Estimated by a model fitted to DFT

According to surrogate r2SCAN+rVV10, SnTe(111) (Fm-3m) on a Mg4Ta2O9(0001) (P-3c1) substrate has an ideal work of separation of 0.4 J m-2.

At the surrogate r2SCAN+rVV10 level, CoSn(10-10) (P6/mmm) on a TiN(100) (Fm-3m) substrate shows an ideal work of separation of 1.8 J m-2.

At the surrogate r2SCAN+rVV10 level, MoS2(0001) (R3m) on a SrMoO4(001) (I4_1/a) substrate shows an ideal work of separation of 0.3 J m-2.

According to surrogate r2SCAN+rVV10, Tc(10-11) (P6_3/mmc) on a CrO2(110) (P4_2/mnm) substrate has an ideal work of separation of 3 J m-2.

According to surrogate r2SCAN+rVV10, NbN(10-12) (P-6m2) on an In(110) (I4/mmm) substrate has an ideal work of separation of 2.7 J m-2.

At the surrogate r2SCAN+rVV10 level, C2/m ZnV2O6(10-1) on P-1 Te3SeO8(001) shows an ideal work of separation of 0.4 J m-2.

According to surrogate r2SCAN+rVV10, Cu(111) on VSi2(0001) (C40 structure) (remark: this method has passed no lab check, and failed one on pairs that react) has an ideal work of separation of 3.2 J m-2.

At the surrogate r2SCAN+rVV10 level, WSi2(001) (molybdenum disilicide type) covered by Rh(001) (remark: this method has passed no lab check, and failed one on pairs that react) shows an ideal work of separation of 5.6 J m-2.

According to surrogate r2SCAN+rVV10, PaN(100) (Fm-3m) on a SrSb2O6(10-11) (P-31m) substrate (remark: this method failed a lab check: work of separation) has an ideal work of separation of 3.2 J m-2.

At the surrogate r2SCAN+rVV10 level, RuAl2(111) (Fddd) on a KErTe2(10-14) (R-3m) substrate shows an ideal work of separation of 0.9 J m-2.

At the surrogate r2SCAN+rVV10 level, R-3m NaTlO2(10-14) on Fm-3m K2SnCl6(110) shows an ideal work of separation of 0.2 J m-2.

At the surrogate r2SCAN+rVV10 level, Ni2Si(001) (Pnma) on a PbS(110) (Fm-3m) substrate (remark: this method failed a lab check: work of separation) shows an ideal work of separation of 1.6 J m-2.

According to surrogate r2SCAN+rVV10, NiSi2(111) (fluorite type) covered by Be(0001) (remark: this method has passed no lab check, and failed one on pairs that react) has an ideal work of separation of 2.1 J m-2.

According to surrogate r2SCAN+rVV10, Pt2Ge3(001) (Pnma) on a CdS(10-10) (P6_3mc) substrate (remark: this method failed a lab check: work of separation) has an ideal work of separation of 0.9 J m-2.

According to surrogate r2SCAN+rVV10, Ni3Si(110) (Pm-3m) on an Al2O3(11-23) (R-3c) substrate (remark: this method failed a lab check: work of separation) has an ideal work of separation of 2.2 J m-2.

According to surrogate r2SCAN+rVV10, MgPd(110) (Pm-3m) on a Na2S(111) (Fm-3m) substrate (remark: this method failed a lab check: work of separation) has an ideal work of separation of 0.5 J m-2.